# Output of a DFT surrogate for materials that may not exist (not calculations)

[ML-DFT-r2SCAN] Gd4Fe6Ni2Pd13Pt2 (Pm): shear elastic modulus = 50 GPa
[ML-DFT-r2SCAN] Rh3Ru/Al2O3 interface (remark: a learned potential made the glass): unrelaxed interfacial separation energy per unit area = 1.41 J m-2
[ML-r2SCAN+rVV10] melt-quenched amorphous gallium-germanium-silicon-tellurium (21 at.% Ga, 12 at.% Ge, 28 at.% Si and 39 at.% Te) (remark: a learned potential made the glass): Young's modulus = 44.7 GPa
[ML-r2SCAN, without spin-orbit coupling, over all directions] CuInTeO6 (P42nm): effective mass of electrons = 6.2 m₀
[ML-r2SCAN+rVV10] CuAu (101) in contact with B-terminated MgB2 (10−14) (remark: this method failed a lab check): interfacial cleavage energy = 2.26 J m-2
[ML-r2SCAN+rVV10] Ca5Si2As6(131) slab (Cmcm): γ_surf = 0.78 J m-2
[ML-DFT-r2SCAN] intermetallic TbPdAl(012) slab (Pnma): ΔE_ads(CH3) at the r²SCAN level = 0.05 eV
[ML-DFT-r2SCAN] intermetallic MnIrTi6(113) slab (P4/mmm): work function = 3.79 eV
[ML-DFT-r2SCAN] Ba2Y3Si3O12F (P63/m): ε∞ = 3.14
[ML-r2SCAN+rVV10 with HSE06 band edges] orthorhombic Sr2PdO3 (001)/orthorhombic Si2CN4 (100) heterojunction: valence band offset of the film with respect to the substrate = 0.75 eV
[ML-r2SCAN+rVV10 with HSE06 band edges] ordered ZrSe0.5S1.5 (C2/m), chromium dopant on a zirconium site (CrZr) (remark: further charges may be stable): (1+/0) CTL above the VBM = 0.19 eV
[ML-DFT-r2SCAN] rubidium zinc sulfide Rb4ZnS3 (Cc), (001) facet: γ_surf = 0.21 J m-2